Estimates, from a fitted model

compound | ML-estimated lattice contribution to the thermal conductivity [W m⁻¹ K⁻¹]
Tl15Se22: 0.56
Ca3.7Er0.3Bi3: 0.93
CeNi1.712P0.1As1.9: 3.83
AlFe4S8: 8.3
orthorhombic CuNiSe5 [Ibam]: 3.16
Na3Ti2In3Te4S6: 0.87
Gd0.75Y0.25PtMg: 2.71
ErPdSb: 4.98